formula	space group	case	theory	remark	result
KBa4Sr7Te4As5	Cc	Te-on-Sr antisite, at the chemical potential limit most favorable to the defect	ML-r²SCAN with HSE06 band edges	further charges may be stable	formation energy for EF in the middle of the band gap 2.23 eV
CsNbWO5F2	P21	O vacancy, in the growth that favours it most	ML-r²SCAN with HSE06 band edges	further charges may be stable	formation energy for EF in the middle of the band gap -1.25 eV
AuAsS4	P-1	Au interstitial, at the chemical potential limit most favorable to the defect	ML-r²SCAN+rVV10 with HSE06 band edges	further charges may be stable	formation energy for EF in the middle of the band gap 0.96 eV
ordered RuSe0.5S1.5	P2_1	vanadium-for-Ru substitution	an ML model of the study of a defect (r²SCAN, against HSE06's band edges)	further charges may be stable	E_form (mid-gap Fermi level, growth conditions favoring the defect) 0.47 eV
ScSe2	C2/m	P-for-Se substitution, at the chemical potential limit most favorable to the defect	ML-r²SCAN with HSE06 band edges	further charges may be stable	formation energy for EF in the middle of the band gap 1.94 eV
NdV2O6(IO3)	Pbcm	vanadium-site vacancy, at the chemical potential limit most favorable to the defect	ML-r²SCAN with HSE06 band edges	further charges may be stable	formation energy for EF in the middle of the band gap 5.12 eV
ordered Ga0.875Al0.125Sb	F-43m	Si-for-Al substitution, at the chemical potential limit most favorable to the defect	ML-r²SCAN+rVV10 with HSE06 band edges	further charges may be stable	formation energy for EF in the middle of the band gap 0.74 eV
Ba4Fe3GeIrO13	Cmmm	O-site vacancy, at the chemical potential limit most favorable to the defect	ML-r²SCAN with HSE06 band edges	further charges may be stable	formation energy for EF in the middle of the band gap 0.87 eV
Fe2O3	Pmma	Fe-site vacancy, at the chemical potential limit most favorable to the defect	ML-r²SCAN with HSE06 band edges	further charges may be stable	formation energy for EF in the middle of the band gap 2.52 eV
ZrGe2O6	C2/c	Sb-for-Ge substitution, at the chemical potential limit most favorable to the defect	ML-r²SCAN with HSE06 band edges	further charges may be stable	formation energy for EF in the middle of the band gap 0.84 eV
YSbSe3	P2_1/m	C-for-Sb substitution, at the chemical potential limit most favorable to the defect	ML-r²SCAN+rVV10 with HSE06 band edges	further charges may be stable	formation energy for EF in the middle of the band gap 2.67 eV
CsNdMo2O8	Pbcn	Ba on Nd's site, in the growth that favours it most	ML-r²SCAN with HSE06 band edges	further charges may be stable	formation energy for EF in the middle of the band gap 0.98 eV
ZnTe	P6_3mc	Sc-for-Zn substitution, at the chemical potential limit most favorable to the defect	ML-r²SCAN+rVV10 with HSE06 band edges	further charges may be stable	formation energy for EF in the middle of the band gap 1.28 eV
BaS3	P-42_1m	N-for-S substitution, at the chemical potential limit most favorable to the defect	ML-r²SCAN+rVV10 with HSE06 band edges	further charges may be stable	formation energy for EF in the middle of the band gap 2.97 eV
CoCa(CO3)2	P321	F-for-O substitution, at the chemical potential limit most favorable to the defect	ML-r²SCAN with HSE06 band edges	further charges may be stable	formation energy for EF in the middle of the band gap 2.36 eV
RaAgAuGeS4	P2_12_12	K-for-Ra substitution, at the chemical potential limit most favorable to the defect	ML-r²SCAN with HSE06 band edges	further charges may be stable	formation energy for EF in the middle of the band gap -0.31 eV